Estimated by a model fitted to DFT

Crystal & Functional & Remark & Work of separation [J/m²] \\
\hline
hexagonal SrPd5 (10-10) deposited on α-B6O (10-11) & ML-r²SCAN+rVV10 & this method failed a lab check: work of separation & 3 \\
cubic YMg (110) deposited on tetragonal ThOTe (001) & ML-r²SCAN+rVV10 & this method failed a lab check: work of separation & 1.1 \\
tetragonal MnF2 (101) deposited on rhombohedral CaPtF6 (01-12) & ML-r²SCAN+rVV10 & - & 0.8 \\
P63/mmc Tl(10-11) on P42/mnm IrO2(100) & ML-r²SCAN+rVV10 & - & 1.6 \\
P4/nmm ZrSiS(001) on P63/mmc Ti(10-10) & ML-r²SCAN+rVV10 & - & 2.7 \\
face-centered cubic Ag (100) deposited on hcp Os (0001) & ML-r²SCAN+rVV10 & - & 3.1 \\
cubic Laves phase YNi2 (100) deposited on orthorhombic Sr2Ge (100) & ML-r²SCAN+rVV10 & this method failed a lab check: work of separation & 1.7 \\
orthorhombic RbO (011) deposited on tetragonal AgAlSe2 (103) & ML-r²SCAN+rVV10 & - & 0.4 \\